At the ML model of a dielectric-dependent hybrid + SOC level, the β-Ga1.75In0.25O3–β-AlGaO3 heterointerface grown on β-Al1.25In0.25Ga0.5O3(001) (remark: this method failed a lab check) shows an electron barrier from the first layer into the second of 1.15 eV. According to an ML model of a dielectric-dependent hybrid + SOC, the β-Ga1.5Al0.5O3–β-Ga0.75Al1.25O3 heterointerface grown on β-Al1.5Ga0.5O3(010) (remark: this method failed a lab check) has an electron barrier from the first layer into the second of 0.88 eV. At the ML model of a dielectric-dependent hybrid + SOC level, the PbGeO3–CaSn0.75Hf0.25O3 heterointerface grown on LSAT(001) (remark: this method failed a lab check) shows an electron barrier from the first layer into the second of 3.46 eV. At the ML model of a dielectric-dependent hybrid + SOC level, the BaSnO3–KNb0.25Ta0.75O3 heterointerface grown on SrSnO3(001) (remark: this method failed a lab check) shows an electron barrier from the first layer into the second of 0.37 eV. At the ML model of a dielectric-dependent hybrid + SOC level, LaAl0.25Y0.75O3/YInO3 on Ba0.5Pb0.5SnO3(001) (remark: this method failed a lab check) shows an electron barrier from the first layer into the second of -1.89 eV. According to an ML model of a dielectric-dependent hybrid + SOC, the Pb0.5Ca0.5SnO3–BaTiO3 heterointerface grown on YScO3(001) (remark: this method failed a lab check) has an electron barrier from the first layer into the second of -0.76 eV. According to an ML model of a dielectric-dependent hybrid + SOC, the Y0.5La0.5GaO3–CaGe0.5Sn0.5O3 heterointerface grown on KTaO3(001) (remark: this method failed a lab check) has an electron barrier from the first layer into the second of -1.82 eV. According to an ML model of a dielectric-dependent hybrid + SOC, the β-Ga1.5Al0.5O3–β-Al1.25In0.25Ga0.5O3 heterointerface grown on β-Al0.5In0.5GaO3(010) (remark: this method failed a lab check) has an electron barrier from the first layer into the second of 0.29 eV.